compound	symmetry	system	theory	formation energy of a close antisite pair [eV]
Zr4SiN2	Cmcm	(Si_Zr + Zr_Si) defect complex, charge: 0	ML-r2SCAN	5.1